According to ML-r2SCAN shifted to the HSE06 gap, Ca2BeZn2CuO6 [C2/c] has an estimated onset energy in excess of the band gap E$_{g}$ of 0.102 eV.

At the ML-r2SCAN shifted to the HSE06 gap level, Na3InCuClO14 [Pm] shows an estimated onset energy in excess of the band gap E$_{g}$ of 0.069 eV.

According to ML-r2SCAN shifted to the HSE06 gap, Y$_{18}$Mn$_{3}$Tl$_{6}$WO$_{50}$ [P$\bar{1}$] has an estimated onset energy in excess of the band gap E$_{g}$ of 0.090 eV.

At the ML-r2SCAN shifted to the HSE06 gap level, orthorhombic LaLuO$_{3}$ shows an estimated onset energy in excess of the band gap E$_{g}$ of 0.114 eV.

According to ML-r2SCAN shifted to the HSE06 gap, CuInW$_{2}$O$_{8}$ [C2/c] has an estimated onset energy in excess of the band gap E$_{g}$ of 0.125 eV.

According to ML-r2SCAN+rVV10 shifted to the HSE06 gap, LaAgP2Se6 [No. 163] has an estimated onset energy in excess of the band gap E$_{g}$ of 0.114 eV.

According to ML-r2SCAN+rVV10 shifted to the HSE06 gap, CeY$_{3}$S$_{6}$ [P2$_{1}$/m] has an estimated onset energy in excess of the band gap E$_{g}$ of 0.328 eV.

At the ML-r2SCAN+rVV10 shifted to the HSE06 gap level, Rb$_{2}$SnPoBr$_{7}$F$_{2}$ [P$\bar{1}$] shows an estimated onset energy in excess of the band gap E$_{g}$ of 0.262 eV.

At the ML-r2SCAN shifted to the HSE06 gap level, paulmooreite (Pb$_{2}$As$_{2}$O$_{5}$) shows an estimated onset energy in excess of the band gap E$_{g}$ of 0.179 eV.

According to ML-r2SCAN+rVV10 shifted to the HSE06 gap, Al$_{5}$As$_{3}$S$_{3}$ [Pmm2] has an estimated onset energy in excess of the band gap E$_{g}$ of 0.961 eV.

At the ML-r2SCAN+U shifted to the HSE06 gap level, CaCd$_{30}$NiO$_{32}$ [P4/mmm] shows an estimated onset energy in excess of the band gap E$_{g}$ of 1.592 eV.

At the ML-r2SCAN shifted to the HSE06 gap level, PmSmF$_{6}$ [P321] (remark: 4f levels left out) shows an estimated onset energy in excess of the band gap E$_{g}$ of 0.142 eV.

According to ML-r2SCAN shifted to the HSE06 gap, K2SrZrH8 [I-4] has an estimated onset energy in excess of the band gap E$_{g}$ of 0.289 eV.

According to ML-r2SCAN shifted to the HSE06 gap, Na$_{6}$MgF$_{8}$ [Fm$\bar{3}$m] has an estimated onset energy in excess of the band gap E$_{g}$ of 0.034 eV.

According to ML-r2SCAN+rVV10 shifted to the HSE06 gap, TaV$_{3}$O$_{10}$ [P$\bar{4}$m2] has an estimated onset energy in excess of the band gap E$_{g}$ of 0.532 eV.

According to ML-r2SCAN shifted to the HSE06 gap, Na$_{2}$BaCeF$_{8}$ [I$\bar{4}$m2] has an estimated onset energy in excess of the band gap E$_{g}$ of 0.108 eV.

At the ML-r2SCAN+U shifted to the HSE06 gap level, CaBa30CoS32 [P4/mmm] shows an estimated onset energy in excess of the band gap E$_{g}$ of 0.750 eV.

According to ML-r2SCAN+rVV10 shifted to the HSE06 gap, S$_{2}$SrP$_{2}$ [Cmc2$_{1}$] has an estimated onset energy in excess of the band gap E$_{g}$ of 0.398 eV.

According to ML-r2SCAN shifted to the HSE06 gap, C$_{18}$H$_{14}$BrNO$_{2}$ [P$\bar{1}$] has an estimated onset energy in excess of the band gap E$_{g}$ of 0.046 eV.

According to ML-r2SCAN+rVV10 shifted to the HSE06 gap, K$_{2}$SmSeI$_{2}$Br$_{7}$ [P$\bar{1}$] (remark: 4f levels left out) has an estimated onset energy in excess of the band gap E$_{g}$ of 0.115 eV.

At the ML-r2SCAN shifted to the HSE06 gap level, KAgMgS$_{2}$ [I$\bar{4}$m2] shows an estimated onset energy in excess of the band gap E$_{g}$ of 0.155 eV.

At the ML-r2SCAN shifted to the HSE06 gap level, KHS$_{2}$O$_{6}$F$_{2}$ [C2/c] shows an estimated onset energy in excess of the band gap E$_{g}$ of 1.104 eV.

According to ML-r2SCAN+rVV10 shifted to the HSE06 gap, (NH$_{4}$)$_{2}$WO$_{4}$ [C2/m] has an estimated onset energy in excess of the band gap E$_{g}$ of 0.139 eV.

According to ML-r2SCAN+rVV10 shifted to the HSE06 gap, GaSbS [Cm] has an estimated onset energy in excess of the band gap E$_{g}$ of 0.320 eV.